Predictions of a model fitted to DFT for known or invented materials (not first-principles results)

Calculations on a-Ge₃₀Si₇Se₆₃ (at.%) with ML-r²SCAN+D3 (remark: a learned potential made the glass) yield a formation energy per atom (ΔEf) of -0.22 eV/atom.
With ML-r²SCAN+rVV10, we obtain for SrYCuSeS₂ (Cmcm, orthorhombic) a hole effective mass mp* of 0.99 m0.
Calculations on SrₓPb₁₋ₓZrO₃ (x = 0.5)/SrZrₓSn₁₋ₓO₃ (x = 0.25) on LaScO₃(001) with an ML model of a dielectric-dependent hybrid with spin–orbit coupling (remark: this method failed a lab check) yield an Ev(Sr₀.₅Pb₀.₅ZrO₃) - Ev(SrZr₀.₂₅Sn₀.₇₅O₃) of 1.45 eV.
Calculations on ScBeCF (R3̄m, rhombohedral) with ML-HSE06 yield an estimated VBM–CBM gap of 1.53 eV.
Calculations on CaLa₃Al₄CoGe₃ (P4₂/mmc, tetragonal) with ML-r²SCAN yield a compression modulus of 71 GPa.
Calculations on Sn₄Pd₆Rh₃ (Cmmm, orthorhombic) with ML-r²SCAN yield a modulus of rigidity of 57 GPa.
Calculations on amorphous Si80H20 at 2.099 g/cm³ with ML-r²SCAN (remark: a learned potential made the glass) yield a static dielectric constant ε0 of 13.4.
Calculations on LuFeO2 (I41/amd) with ML-r²SCAN+U yield an estimated VBM–CBM gap of 0.51 eV.